MgPd(110)/Cu2O(110) stack
functional: ML-r2SCAN+rVV10 with HSE06 band edges
remark: this method failed a lab check
electron barrier: 0.69 eV

TiSi2(010) (Fddd)/Cu2GeSe3(010) stack
functional: ML-r2SCAN+rVV10 with HSE06 band edges
remark: this method failed a lab check
electron barrier: 0.01 eV

Cmcm LaRh(001) on I-42d CuAlSe2(110)
functional: ML-r2SCAN+rVV10 with HSE06 band edges
remark: this method failed a lab check
electron barrier: 0.88 eV

YPt2(110)/Na3Sb(0001) stack, lattice match 2
functional: ML-r2SCAN+rVV10 with HSE06 band edges
remark: this method failed a lab check
electron barrier: -0.13 eV

CuAl2(101)/SiO2(001) (P41212) stack
functional: ML-r2SCAN+rVV10 with HSE06 band edges
remark: this method failed a lab check
electron barrier: 3.01 eV

Lu(0001)/Bi2Se3(0001) stack
functional: ML-r2SCAN+rVV10 with HSE06 band edges
remark: this method failed a lab check
electron barrier: -0.57 eV

Ag(111)/GaF3(01-12) stack
functional: ML-r2SCAN+rVV10 with HSE06 band edges
remark: this method failed a lab check
electron barrier: 0.46 eV

MgCu2(100)/NiF2(100) stack
functional: ML-r2SCAN+rVV10 with HSE06 band edges
remark: this method failed a lab check
electron barrier: 2.43 eV

PdSb2(100)/MnF2(101) stack
functional: ML-r2SCAN+rVV10 with HSE06 band edges
remark: this method failed a lab check
electron barrier: 2.68 eV

Cmcm Pd3Te2(010) on Fm-3m Xe(110)
functional: ML-r2SCAN+rVV10 with HSE06 band edges
remark: this method failed a lab check
electron barrier: 3.27 eV

P-6m2 ZrTe(10-10) on F-43m AlAs(110)
functional: ML-r2SCAN+rVV10 with HSE06 band edges
remark: this method failed a lab check
electron barrier: 0.92 eV

Ag(111)/AlN(0001)A stack
functional: ML-r2SCAN+rVV10 with HSE06 band edges
remark: this method failed a lab check
electron barrier: 2.78 eV

NiAl(110)/ScAl3C3(0001) stack
functional: ML-r2SCAN+rVV10 with HSE06 band edges
remark: this method failed a lab check
electron barrier: 0.82 eV

Pnma IrGe(011) on I41/a SrAu2O4(101)
functional: ML-r2SCAN+rVV10 with HSE06 band edges
remark: this method failed a lab check
electron barrier: 1.18 eV

ErMg(111)/CaMg2Bi2(0001) stack
functional: ML-r2SCAN+rVV10 with HSE06 band edges
remark: this method failed a lab check; 4f levels left out
electron barrier: 0.33 eV

Zr3Ge(110)/ZrGeO4(001) stack
functional: ML-r2SCAN+rVV10 with HSE06 band edges
remark: this method failed a lab check
electron barrier: 1.13 eV

I4/mcm Mo5Si3(110) on R3m MoS2(0001)
functional: ML-r2SCAN+rVV10 with HSE06 band edges
remark: this method failed a lab check
electron barrier: 0.56 eV

Ta2GaC(0001)/GaSb(100) stack
functional: ML-r2SCAN+rVV10 with HSE06 band edges
remark: this method failed a lab check
electron barrier: 0.58 eV

Cmcm ScGe(010) on Fd-3m MgAl2O4(100)
functional: ML-r2SCAN+rVV10 with HSE06 band edges
remark: this method failed a lab check
electron barrier: 2.58 eV

Nb2B3(010)/ilmenite-type CaSnO3(01-12) stack
functional: ML-r2SCAN+rVV10 with HSE06 band edges
remark: this method failed a lab check
electron barrier: 0.70 eV

TiAl3(112)/PtS2(0001) stack
functional: ML-r2SCAN+rVV10 with HSE06 band edges
remark: this method failed a lab check
electron barrier: 0.60 eV

LiGa(100)/PrAlO3(10-14) stack
functional: ML-r2SCAN+rVV10 with HSE06 band edges
remark: this method failed a lab check; 4f levels left out
electron barrier: 1.16 eV

ScAl3(100)/B(10-11) stack
functional: ML-r2SCAN+rVV10 with HSE06 band edges
remark: this method failed a lab check
electron barrier: 1.30 eV

Pt(111)/CaNb2O4(011) stack
functional: ML-r2SCAN+rVV10 with HSE06 band edges
remark: this method failed a lab check
electron barrier: 1.90 eV

Co2Si(001)/monoclinic Ga2O3(100) stack
functional: ML-r2SCAN+rVV10 with HSE06 band edges
remark: this method failed a lab check
electron barrier: 0.30 eV

Ti3Al(10-10)/LaP(100) stack
functional: ML-r2SCAN+rVV10 with HSE06 band edges
remark: this method failed a lab check
electron barrier: -0.43 eV

P-6m2 TaN(10-10) on P63/mmc YCuO2(11-22)
functional: ML-r2SCAN+rVV10 with HSE06 band edges
remark: this method failed a lab check
electron barrier: 2.65 eV

C2/m Ni3Sn4(20-1) on Fd-3m Si(111)
functional: ML-r2SCAN+rVV10 with HSE06 band edges
remark: this method failed a lab check
electron barrier: 0.62 eV

Fe3C(010)/SiSe2(110) stack
functional: ML-r2SCAN+rVV10 with HSE06 band edges
remark: this method failed a lab check
electron barrier: 0.59 eV

ScGe(001)/BaTiF6(11-20) stack
functional: ML-r2SCAN+rVV10 with HSE06 band edges
remark: this method failed a lab check
electron barrier: 0.42 eV

P-62m Pd2Si(11-21) on P3221 SiO2(10-10)
functional: ML-r2SCAN+rVV10 with HSE06 band edges
remark: this method failed a lab check
electron barrier: 3.90 eV

P63/mmc Pt2Si3(0001) on Fm-3m GeTe(100)
functional: ML-r2SCAN+rVV10 with HSE06 band edges
remark: this method failed a lab check
electron barrier: 0.43 eV